Estimated by a model fitted to DFT

At the ML-estimated r2SCAN+rVV10 level, the Pnma Ir2Si (001)/P63/mmc AlTi4N3 (0001) interface shows an interfacial work of separation of 5.5 J/m^2.
According to ML-estimated r2SCAN+rVV10, the P63/mmc WB2 (10-12)/Pm-3m NbO (100) interface has an interfacial work of separation of 4.3 J/m^2.
At the ML-estimated r2SCAN+rVV10 level, Pm-3m YAg(100) on Pm-3m PaIr3(100) shows an interfacial work of separation of 4.7 J/m^2.
According to ML-estimated r2SCAN+rVV10, the Fm-3m Co (100)/P-3m1 SrMg2N2 (10-11) interface (remark: this method failed a lab check: work of separation) has an interfacial work of separation of 0.9 J/m^2.